Predictions of a model fitted to DFT (not calculations):

When Br4 Gd3 O4 U1 (space group Amm2, orthorhombic) is calculated with ML-r²SCAN+U and HSE06, the electronic permittivity is 4.36.

When RbFe(SO₄)₂·H₂O (space group P2₁/m, monoclinic) is calculated with ML-HSE, the electronic permittivity is 2.63.